For Ta₃GdSr₄Ba₂O₁₅: ML-estimated static relative permittivity ≈ 24.9
By comparison, the ML-estimated static dielectric constant of OsCaO₃ is 19.6.